Machine-learning estimates, not calculations

α-Ti2Se(110) on top of hexagonal Ru(10-10) was studied in ML-estimated r²SCAN+rVV10, where its work of separation equals 4.68 J/m².